Machine-learning estimates, not calculations

hexagonal PtSb (10-11) with a cubic Fe (111) overlayer / estimated r2SCAN+rVV10 / work of separation 3.04 J/m²
cubic MgSe (100) with an α-Ti3SiC2 (0001) overlayer / estimated r2SCAN+rVV10 (remark: this method failed a lab check: work of separation) / work of separation 2.13 J/m²
R-3m RbLuS2(0001) on P21/c BaO2H2(001) / estimated r2SCAN+rVV10 / work of separation 0.49 J/m²
cubic Na2Se (111) with a hexagonal YB2 (10-11) overlayer / estimated r2SCAN+rVV10 (remark: this method failed a lab check: work of separation) / work of separation 0.66 J/m²
tetragonal BaO2 (001) with an orthorhombic Sb2S3 (100) overlayer / estimated r2SCAN+rVV10 / work of separation 0.3 J/m²
cubic KCl (100) with a bcc Cr (100) overlayer / estimated r2SCAN+rVV10 (remark: this method failed a lab check: work of separation) / work of separation 0.33 J/m²
Fm-3m Pb(100) on I-42d AgInSe2(103) / estimated r2SCAN+rVV10 (remark: this method failed a lab check: work of separation) / work of separation 0.67 J/m²
hexagonal NiAs (10-10) with a fluorite-type PtIn2 (110) overlayer / estimated r2SCAN+rVV10 / work of separation 1.61 J/m²